# Estimates from a network trained on simulations for known or invented materials (not first-principles results)

When V and Ru on each other's sites in V$_{2}$RuHf$_{6}$ (P$\bar{6}$2m, No. 189) (charge: 0) is calculated with ML-r2SCAN, the energy to exchange two nearby atoms is 0.26 eV. When Au$_{3}$Pd$_{10}$Bi$_{2}$Mg$_{10}$ (P4/n, No. 85) is calculated with ML-r2SCAN, the plasma frequency is 4.92 eV. When the point defect In$_\text{Mn}$ in Mn$_{2}$HgTe$_{2}$S (Cmc2$_{1}$, No. 36) is calculated with ML-DD-RSH-CAM (remark: further charges may be stable), the transition level above valence band (+1/0) is 1.48 eV. We ran ML-HSE06 on ordered HgTe$_{0.75}$S$_{0.25}$ (I$\bar{4}$2m, No. 121) and found that its predicted band gap is 0.00 eV. We ran ML-r2SCAN on a TaAg$_{2}$KSe$_{4}$(100) slab (Ama2, No. 40) and found that its ionization potential is 4.71 eV. When an antiperovskite Ti$_{3}$AlN(100)/cubic PbTe(100) Schottky contact is calculated with ML-r²SCAN+rVV10 with HSE06 band edges (remark: this method failed a lab check), the electron barrier is -0.35 eV. We ran ML-r²SCAN+rVV10 on amorphous Si$_{0.238}$C$_{0.107}$N$_{0.655}$:H (16 at.% H, mass density 2.658 g cm⁻³) (remark: a learned potential made the glass) and found that its Young's modulus is 205 GPa. We ran ML-r2SCAN on Pt2HfSi (Pnma) and found that its predicted band gap is 0.00 eV. When amorphous Ge–As–Te–Se (17 at.% Ge, 7 at.% As, 44 at.% Te and 32 at.% Se) is calculated with ML-r²SCAN+D3 (remark: a learned potential made the glass), the predicted gap without tail states is 1.21 eV. When InC2 (P6/mmm) is calculated with ML-r²SCAN+rVV10, the formation energy is 0.22 eV/atom. We ran ML-r2SCAN on the a-SiO$_{2}$/a-HfO$_{2}$ interface with Gd–Yb oxide interlayer (cation ratio 50:50) (remark: a learned potential made the glass; this method failed a lab check; the HfO2 is largely crystalline) and found that its threshold shift is -0.374 V. When the (112) surface of HgMgSe2 (P-4m2) is calculated with an ML model of the study of adsorption in HSE06+D4 (starting from r²SCAN+rVV10's structures), the adsorption energy of CO by HSE06+D4 is -0.49 eV. When the TiS$_{2}$/GeSe monolayer junction is calculated with ML-r²SCAN+rVV10, the unrelaxed work of separation is 0.38 J/m². We ran ML-r²SCAN+rVV10 with HSE06 band edges on cubic Ca$_{3}$BiN(110)/cubic Si(110), coincidence cell 4 and found that its valence offset (film less substrate) is 0.56 eV. When TaLa$_{4}$Sb$_{5}$ (P2$_{1}$2$_{1}$2$_{1}$, No. 19) is calculated with ML-r²SCAN+rVV10, the formation energy is -1.12 eV/atom. When the In$_{0.1875}$Al$_{0.125}$Ga$_{0.6875}$As/SiGe (28.125% Ge) heterojunction, (001) orientation, at the in-plane lattice constant of GaAs is calculated with ML-HSE06 + spin-orbit coupling (remark: this method failed a lab check), the electron barrier from the first layer into the second is -0.34 eV.